Calculated results with some random noise added

approximate HSE06 predicts that the -3 state of N interstitial in HfO2 (monoclinic) (remark: The r2SCAN search in 96 sites also met a path whose top is at only about 1.3 eV) has a migration barrier (within the (1 0 0) plane) of 2.69 eV.